Formula	Functional	Remark	Barrier height for holes going from the first layer to the second layer [eV]
Al0.3125Ga0.6875P/Zn0.4375Cd0.5625S on AlAs0.1875P0.8125(001)	ML-HSE06 + spin-orbit coupling	this method failed a lab check	0.8
GaN/Al$_{0.8125}$In$_{0.1875}$N, strained to Al$_{0.1875}$Ga$_{0.8125}$N (0001)	ML-HSE06 + spin-orbit coupling	this method failed a lab check	0.3
InAs/Mg$_{0.9375}$Cd$_{0.0625}$Se, strained to InP (001)	ML-HSE06 + spin-orbit coupling	this method failed a lab check	1.8
Al$_{0.75}$In$_{0.25}$N/Ga$_{0.5625}$Al$_{0.4375}$N, strained to Al$_{0.0625}$Ga$_{0.9375}$N (0001)	ML-HSE06 + spin-orbit coupling	this method failed a lab check	0.1
Ge$_{0.71875}$Si$_{0.28125}$/Ge$_{0.09375}$Si$_{0.90625}$, strained to Si$_{0.375}$Ge$_{0.625}$ (001)	ML-HSE06 + spin-orbit coupling	this method failed a lab check	0.4
ZnS/In$_{0.375}$Al$_{0.4375}$Ga$_{0.1875}$P, strained to GaAs (001)	ML-HSE06 + spin-orbit coupling	this method failed a lab check	-0.7
In$_{0.25}$Al$_{0.375}$Ga$_{0.375}$As/In$_{0.0625}$Al$_{0.9375}$As$_{0.0625}$Sb$_{0.9375}$, strained to GaAs$_{0.375}$Sb$_{0.625}$ (001)	ML-HSE06 + spin-orbit coupling	this method failed a lab check	-0.5
Ga$_{0.3125}$Al$_{0.6875}$N/Ga$_{0.8125}$In$_{0.1875}$N, strained to Al$_{0.1875}$Ga$_{0.8125}$N (0001)	ML-HSE06 + spin-orbit coupling	this method failed a lab check	-0.7
GaP$_{0.0625}$As$_{0.9375}$/GaSb$_{0.0625}$As$_{0.9375}$, strained to InP (001)	ML-HSE06 + spin-orbit coupling	this method failed a lab check	-0.1
In$_{0.625}$Al$_{0.375}$As$_{0.625}$Sb$_{0.375}$/Sn$_{0.125}$Ge$_{0.875}$, strained to In$_{0.25}$Al$_{0.75}$As (001)	ML-HSE06 + spin-orbit coupling	this method failed a lab check	-0.2
Al$_{0.1875}$In$_{0.8125}$P/InAs, strained to Al$_{0.9375}$Ga$_{0.0625}$As (001)	ML-HSE06 + spin-orbit coupling	this method failed a lab check	-0.8
Ga$_{0.875}$In$_{0.125}$P/In$_{0.0625}$Al$_{0.4375}$Ga$_{0.5}$As, strained to Ge (110)	ML-HSE06 + spin-orbit coupling	this method failed a lab check	-0.2
GaSb/Zn$_{0.75}$Hg$_{0.25}$Te, strained to GaSb (001)	ML-HSE06 + spin-orbit coupling	this method failed a lab check	0.5
Al$_{0.125}$In$_{0.875}$As/Ga$_{0.0625}$In$_{0.9375}$P, strained to GaAs (001)	ML-HSE06 + spin-orbit coupling	this method failed a lab check	0.6
AlP$_{0.5625}$As$_{0.4375}$/Al$_{0.625}$Ga$_{0.375}$As$_{0.6875}$P$_{0.3125}$, strained to GaSb (001)	ML-HSE06 + spin-orbit coupling	this method failed a lab check	-0.2
ZnTe$_{0.625}$Se$_{0.375}$/Ga$_{0.8125}$In$_{0.1875}$Sb, strained to InP (110)	ML-HSE06 + spin-orbit coupling	this method failed a lab check	-1.3